Rough figures, taken from calculations and perturbed at random.

Entry for cubic GaN(110) deposited on RuSb₂(110): approximate r2SCAN+rVV10 with HSE06 band edges ΔEc (film relative to the substrate) = 1.00 eV.
The approximate r2SCAN+rVV10 with HSE06 band edges prediction for the ΔEc (film relative to the substrate) of Ag₂SiS₃(001) deposited on OsSb₂(101) is 0.79 eV.
Within the approximate r2SCAN+rVV10 with HSE06 band edges approximation, the ΔEc (film relative to the substrate) for HfSiO₄(100) deposited on InGaO₃(0001) takes the value about 4.5 eV.
For reference, the approximate r2SCAN+rVV10 with HSE06 band edges ΔEc (film relative to the substrate) for trigonal Pr₂O₃(0001) deposited on BaCu₄S₃(010) (remark: 4f levels left out) is about 1.3 eV.
What does approximate r2SCAN+rVV10 with HSE06 band edges give for the ΔEc (film relative to the substrate) of Cu₂ZnSiTe₄(001) deposited on Al₄CO₄(010)? about -0.53 eV.
This section concerns GaPO₄(0001) deposited on KPrTe₂(0001) (remark: 4f levels left out), whose ΔEc (film relative to the substrate) in approximate r2SCAN+rVV10 with HSE06 band edges is 2.9 eV.
In the approximate r2SCAN+rVV10 with HSE06 band edges description of I41/a SrWO4(112) on I4/mmm Ba2ZrS4(110), the ΔEc (film relative to the substrate) is about 2.7 eV.
For the ΔEc (film relative to the substrate) of SrMoO₄(001) deposited on LaN(100), approximate r2SCAN+rVV10 with HSE06 band edges yields about 0.1 eV.
If approximate r2SCAN+rVV10 with HSE06 band edges is used for Fd-3m C(110) on P-4m2 InGaAs2(100) [zincblende (110)], the resulting ΔEc (film relative to the substrate) is 3.89 eV.
In this work, the ΔEc (film relative to the substrate) for cubic GeTe(100) deposited on MgF₂(100) at the approximate r2SCAN+rVV10 with HSE06 band edges level is about -2.57 eV.
Here the ΔEc (film relative to the substrate) for trigonal SiO₂(01-11) deposited on Xe(110) is given by approximate r2SCAN+rVV10 with HSE06 band edges as about -2.6 eV.
The value we adopt for the approximate r2SCAN+rVV10 with HSE06 band edges ΔEc (film relative to the substrate) of CuRhO₂(10-14) deposited on SnO₂(110) is 1.41 eV.
Checked the approximate r2SCAN+rVV10 with HSE06 band edges ΔEc (film relative to the substrate) for P-43m Cu3TaTe4(100) on Ibam Na3AgO2(110) and got about -0.9 eV.
As for AlF₃(01-12) deposited on Li₂S(111), the ΔEc (film relative to the substrate) with approximate r2SCAN+rVV10 with HSE06 band edges comes out at about -2.03 eV.
Based on approximate r2SCAN+rVV10 with HSE06 band edges, the ΔEc (film relative to the substrate) for Pbcn MgNb2O6(100) on C2/c Ta2O5(100) is estimated at 1.22 eV.
Going by approximate r2SCAN+rVV10 with HSE06 band edges, the ΔEc (film relative to the substrate) for GdTaO₄(001) deposited on AlNbO₄(20-1) (remark: 4f levels left out) should be -1.0 eV.
For reference, the approximate r2SCAN+rVV10 with HSE06 band edges ΔEc (film relative to the substrate) for NbFeSb(110) deposited on ZnSb(010) is 0.36 eV.
The table lists the approximate r2SCAN+rVV10 with HSE06 band edges ΔEc (film relative to the substrate) for Pnma Ca2Ge(100) on P212121 Ag2SiO3(010) as 0.2 eV.
